Surrogate-model predictions

Cmcm ScSi(111) on I-4 Zr3Te(110) by surrogate r2SCAN+rVV10 → work of separation (WoS) 2.88 J m-2
TiS3(001) (P21/m) covered by TaON(100) (P21/c) by surrogate r2SCAN+rVV10 → work of separation (WoS) 0.29 J m-2
CuAlO2(10-10) (P63/mmc) covered by LaGa2(10-11) (P6/mmm) by surrogate r2SCAN+rVV10 (remark: this method failed a lab check: work of separation) → work of separation (WoS) 1.22 J m-2
Cs2HgO2(001) (I4/mmm) covered by Al(111) (Fm-3m) by surrogate r2SCAN+rVV10 (remark: this method failed a lab check: work of separation) → work of separation (WoS) 0.36 J m-2
BaTe3(100) (P-421m) covered by MoP2(021) (Cmc21) by surrogate r2SCAN+rVV10 (remark: this method failed a lab check: work of separation) → work of separation (WoS) 1.24 J m-2
VH2(111) (Fm-3m) covered by Ti2AlN(0001) (P63/mmc) by surrogate r2SCAN+rVV10 → work of separation (WoS) 4.64 J m-2
RbLaS2(10-14) (R-3m) covered by TiSi(001) (Pnma) by surrogate r2SCAN+rVV10 (remark: this method failed a lab check: work of separation) → work of separation (WoS) 0.82 J m-2
ZnGa2Se4(100) (I-4) covered by GaAs(100) (F-43m) by surrogate r2SCAN+rVV10 → work of separation (WoS) 1.01 J m-2